Predictions of a model fitted to DFT for known or invented materials:

Ca3AgCrN3 (P63/m) by ML-r²SCAN → B$_0$ 70 GPa
calcium lanthanum selenide Ca$_3$LaSe$_4$ (P2$_1$/m) by ML-r²SCAN+rVV10 → B$_0$ 57 GPa
cubic HfO$_2$(110)/B3 BeTe(100) by ML-r²SCAN+rVV10 (remark: this method failed a lab check) → work of separation (WoS) 1.65 J m⁻²
cubic ZrO$_2$(110)/tetragonal Sr$_4$As$_2$O(001) junction by ML-r²SCAN+rVV10 with HSE06 band edges → hole barrier from ZrO$_2$ into Sr$_4$As$_2$O -3.25 eV
full-Heusler Co$_2$FeAl(100)/cubic Ge(110) by ML-r²SCAN+rVV10 (remark: this method failed a lab check) → work of separation (WoS) 3.44 J m⁻²
Rh-Pd-Cu-Ga compound RhPdCuGa (F$\bar{4}$3m) by ML-r²SCAN → B$_0$ 196 GPa
cadmium in aluminum at 650 K by ML-r²SCAN → Gibbs energy of GB segregation -0.37 eV
yttrium magnesium tin selenide Y$_3$Mg$_{30}$SnSe$_{41}$ (P2$_1$/c), Se self-interstitial by ML-HSE (remark: further charges may be stable) → transition level ε(+1/0) measured from the VBM 0.29 eV
MgTl$_4$FeSiGeSe$_8$ (I4mm), (1 0 2) surface by ML-r²SCAN+rVV10 → surface energy 0.35 J m⁻²
Rb8Sb2Se (Immm) by ML-r²SCAN → effective mass of holes 2.39 m_0
Y-V-Ir-Ru compound Y$_{12}$VIr$_3$Ru$_5$ (Pmmn) by ML-GGA-PBEsol → B$_0$ 95 GPa
film of ZrZn on diamond(110) by ML-r²SCAN → interface energy 3.06 J m⁻²
monolayer SnS on AuAl2(111) by ML-r²SCAN+rVV10 with HSE06 band edges (remark: this method failed a lab check) → n-type SBH 0.85 eV
ZnGa$_2$SiAs$_4$ (I$\bar{4}$2m), antisite Ga on the Zn sublattice by ML-HSE (remark: further charges may be stable) → transition level ε(+1/0) measured from the VBM 1.69 eV
AlAs0.9375Sb0.0625/Al0.625Ga0.375As0.125Sb0.875 on InP(001) by ML-HSE06 + spin-orbit coupling (remark: this method failed a lab check) → electron barrier from AlAs$_{0.9375}$Sb$_{0.0625}$ into Al$_{0.625}$Ga$_{0.375}$As$_{0.125}$Sb$_{0.875}$ 0.36 eV
Mn-Co-Pd-Al compound MnCoPdAl (F$\bar{4}$3m) by ML-r²SCAN → plasma energy 5.69 eV
hexagonal Hf(0001) deposited on Mg$_4$Nb$_2$Se$_9$(0001) [P$\bar{3}$c1] by ML-r²SCAN+rVV10 with HSE06 band edges (remark: this method failed a lab check) → n-type SBH -0.09 eV
AgBiSCl$_2$ (Cmcm), substitutional Sn on the Bi site by ML-HSE (remark: further charges may be stable) → transition level ε(0/−1) measured from the VBM 0.19 eV
LaNdGa$_6$B$_8$O$_{24}$ (P$\bar{1}$) by ML-r²SCAN (remark: without LO-TO splitting) → ω$_{max}$(Γ) 1391 cm-1
cesium potassium cadmium bromide CsKCdBr$_4$ (P2$_1$/m) by ML-r²SCAN+rVV10 (remark: without LO-TO splitting) → ω$_{max}$(Γ) 203 cm-1
amorphous As$_{13}$Sb$_{10}$Te$_{67}$Zr$_{10}$ by ML-r²SCAN+rVV10 (remark: a learned potential made the glass) → density ρ 5.60 g cm⁻³
FeGaO$_3$ (gallium ferrite) (Pna2$_1$), $\mathrm{V_{Fe}}$ migration, ion charge: 2, path: the easiest by ML-HSE06 on a learned potential's paths → migration barrier 1.45 eV
iridium niobium selenide IrNb$_5$Se$_8$ (P$\bar{1}$) by ML-r²SCAN → predicted band gap E$_g$ 0.00 eV
amorphous Se46Ti29La25 oxynitride with 11% N by ML-r²SCAN (remark: a learned potential made the glass) → energy of formation per atom -2.35 eV per atom